ML-r²SCAN+rVV10 gives amorphous Ge13Te48Se39 (remark: a learned potential made the glass) a Young's modulus of elasticity of 16.7 GPa.
ML-HSE06 predicts that calcium phosphide [Pnma, No. 62] has an electronic dielectric constant of 6.93.
ML-r²SCAN+rVV10 with HSE06 band edges predicts that the cubic dititanium carbide (100)/tetragonal AlInAs2(100) [zincblende (110)] interface (remark: this method failed a lab check) has a φBn of 0.40 eV.
ML-r²SCAN+rVV10 gives glassy Nb14S17Si10Zn59 (remark: a learned potential made the glass) an energy of formation of -0.20 eV atom⁻¹.